Estimated by a model fitted to DFT

## monoclinic HfO2 (P21/c), Se on O's site next to Si on Hf's site
ML-predicted HSE06 hybrid DFT results
remark: shallow levels aren't counted
(0/2−) CTL above the VBM: 5.18 eV